Approximate values: calculated results with some random noise added.

Approximate HSE | the B(Ga)–v(As) complex in gallium arsenide (GaAs) (remark: B_Ga–v_As can rearrange into a lower defect; v_As can rearrange into a lower defect) | binding energy E_b for neutral pair from neutral constituents (isolated defects minus complex) | about -0.3 eV
Approximate HSE puts the binding energy E_b for neutral pair from neutral constituents (isolated defects minus complex) for the Ca(La)–Sr(La) complex in rhombohedral perovskite LaAlO3 at 0.35 eV.
Evaluating the binding energy E_b for neutral pair from neutral constituents (isolated defects minus complex) for the Mg(Al)–v(O) complex in alpha-Al2O3 with approximate HSE gives 3.79 eV.
With the approximate HSE functional, the binding energy E_b for neutral pair from neutral constituents (isolated defects minus complex) for As on Si's site next to P on Si's site in 4H-SiC (P63mc) works out to 0.6 eV.
In the case of the B(Al)–Ge(Al) complex in aluminum nitride (AlN), the binding energy E_b for neutral pair from neutral constituents (isolated defects minus complex) from approximate HSE is 0.37 eV.
In approximate HSE, the binding energy E_b for neutral pair from neutral constituents (isolated defects minus complex) associated with the Sn(Hf)–Ta(Hf) complex in baddeleyite-type HfO2 is -0.04 eV.
Method: approximate HSE; property: binding energy E_b for neutral pair from neutral constituents (isolated defects minus complex); structure: the F(S)–W(Mo) complex in 2H-MoS2 (P63/mmc); value: about 0.03 eV.
For the binding energy E_b for neutral pair from neutral constituents (isolated defects minus complex) of a vacancy of O next to a vacancy of Sr in tetragonal SrTiO3 (I4/mcm) (remark: sensitive to the host's soft mode; the perfect host can distort, which the reference lacks; the host may rearrange around v_Sr(0)), approximate HSE yields 5.44 eV.
When the B(Si)–P(C) complex in 4H-SiC (remark: B_Si–P_C(0) can rearrange into a lower defect) is treated with approximate HSE, the binding energy E_b for neutral pair from neutral constituents (isolated defects minus complex) is 4.59 eV.
Within the approximate HSE approximation, the binding energy E_b for neutral pair from neutral constituents (isolated defects minus complex) for the B(Ge)–Sn(Ge) complex in zinc-blende Si0.5Ge0.5 (an ordered alloy) (remark: B_Ge–Sn_Ge(-1) can rearrange into a lower defect; Sn_Ge(0) can rearrange into a lower defect) takes the value about -0.2 eV.
Question: For the S(N)–Sc(Al) complex in aluminum nitride (AlN), what is the binding energy E_b for neutral pair from neutral constituents (isolated defects minus complex) in approximate HSE? Answer: 0.22 eV.
